Estimated by a model fitted to DFT

Hf0.5Zr0.5O2 in hafnia's polar orthorhombic form, with Hf and Zr in alternate (001) planes, single Hf vacancy adjacent to the Mg-on-Hf substitution
functional: estimated HSE06
charge-conserving binding energy for Mg_Hf(0) + v_Hf(0) → Mg_Hf–v_Hf(0): 1.62 eV

monoclinic HfO2 [P21/c], 1NN complex of B on the Hf sublattice with the Li_Hf substitutional defect
functional: ML-predicted HSE06
binding energy for all-neutral constituents: 1.5 eV

bixbyite In2O3, Al on In's site next to interstitial H
functional: ML-HSE06
energy released by the reaction Al_In(0) + H_i(+1) → Al_In–H_i(+1): 0.23 eV

wurtzite GaN [P63mc], As on N's site next to interstitial Na
functional: estimated HSE06
pair binding energy (As_N(0) + Na_i(+1) → As_N–Na_i(+1)): 0.26 eV

α-Al2O3, Fe on Al's site next to interstitial Ni
functional: ML-estimated HSE06
charge-conserving binding energy for Fe_Al(+1) + Ni_i(+2) → Fe_Al–Ni_i(+3): -0.09 eV

diamond-cubic Ge, Bi on the Ge site next to a Be_i interstitial
functional: ML-HSE06
binding energy evaluated at the valence band's top: -0.33 eV

diamond, complex of substitutional oxygen on the carbon sublattice and a nickel interstitial
functional: ML-estimated HSE06
binding energy associated with O_C(-1) + Ni_i(-1) → O_C–Ni_i(-2): 3.14 eV

3C-SiC, B occupying one Si site as a nearest neighbour of interstitial Be
functional: estimated HSE06
binding energy associated with B_Si(-1) + Be_i(+2) → B_Si–Be_i(+1): 2.68 eV

diamond cubic Si [Fd-3m], Nb on Si's site next to Zn on Si's site
functional: ML-HSE06
binding energy for Nb_Si(+1) + Zn_Si(-1) → Nb_Si–Zn_Si(0): 1.21 eV

C-type Y2O3, nearest-neighbour configuration of Nb substituting for Y and C occupying one Y site
functional: surrogate HSE06
pair binding energy at total charge +4: 0 eV

Si2N2O [Cmc21], C_O-Cl_O complex
functional: ML-predicted HSE06
binding energy for all-neutral constituents: 3.03 eV

CuAu-I ordered InGaAs2 [P-4m2], Sc on In's site next to Sn on In's site, an ordered alloy
functional: surrogate HSE06
binding energy, neutral complex from neutral partners: -0.03 eV